Surrogate-model predictions

compound; theory; work of separation [J/m^2]
R-3m TlBiTe2(01-12) on P-421m BaS3(100); estimated r2SCAN+rVV10; 0.38
AlO2H(100) (Pnma) covered by BaPdS2(110) (Cmcm); estimated r2SCAN+rVV10; 0.44